Calculated results with some random noise added

formula & space group & system & theory & remark & result \\
\hline
monoclinic ZrO2 & - & complex of a Ca atom occupying a Zr site and Sc replacing a Zr atom & approximate HSE06 & - & binding energy (positive if they attract) (Ca_Zr(-2) + Sc_Zr(-1) → Ca_Zr–Sc_Zr(-3)) -0.36 eV \\
β-Si3N4 & - & nearest-neighbor pair of substitutional Si on the N sublattice and B at a Si site & approximate HSE06 & B_Si–Si_N(-2) can rearrange into a lower defect; B_Si–Si_N can rearrange into a lower defect & binding energy (Fermi level at the conduction band's bottom) 0.52 eV \\
monoclinic HfO2 & P21/c & N at a site normally held by O and Ba occupying one Hf site on neighbouring sites & approximate HSE06 & - & energy released by the reaction Ba_Hf(-2) + N_O(-1) → Ba_Hf–N_O(-3) -1.18 eV \\
4H-SiC & P63mc & single Mg atom replacing Si as a nearest neighbour of the Be-on-Si substitution & approximate HSE06 & Be_Si–Mg_Si(-4) may not be converged & stabilization energy of the pair in Be_Si(-2) + Mg_Si(-2) → Be_Si–Mg_Si(-4) -1.39 eV \\
zinc-blende InP & - & substitutional Mg on the In site adjacent to S at a site normally held by P & approximate HSE06 & - & binding energy (positive if they attract) (Fermi level at the conduction band's bottom) 0.6 eV \\
α-quartz SiO2 & P3221 & C substituting for O immediately neighbouring a single Li interstitial & approximate HSE06 & - & binding energy with pair and constituents neutral 3.37 eV \\
wurtzite AlN & - & substitutional titanium on the aluminum sublattice beside beryllium substituting for aluminum & approximate HSE06 & - & binding energy (positive if they attract) (Be_Al(0) + Ti_Al(+1) → Be_Al–Ti_Al(+1)) -0.09 eV \\
zinc-blende GaAs & F-43m & substitutional B on the Ga sublattice paired with a Si_As substitution & approximate HSE06 & B_Ga–Si_As(-1) can rearrange into a lower defect & binding energy (positive if they attract) (Fermi level at the valence band's top) 0.08 eV \\